Machine-learning estimates, not calculations

formula & method & remark & result \\
\hline
Fm-3m LaS(100) on P4/mbm V3B2(100) & estimated r2SCAN+rVV10 & - & work of separation per unit area 2.41 J m⁻² \\
Ba$_{2}$CaWO$_{6}$(110) on top of PbClF(001) & estimated r2SCAN+rVV10 & - & work of separation per unit area 0.68 J m⁻² \\
Sr$_{2}$Ge(100) on top of ZnO(10$\bar{1}$0) & estimated r2SCAN+rVV10 & - & work of separation per unit area 1.62 J m⁻² \\
Ni(111) coating on Sr-ended SrZrO$_{3}$(010) & estimated r2SCAN+rVV10 & this method failed a lab check: a work of adhesion's change between two substrates & interface separation energy 1.3 J m⁻² \\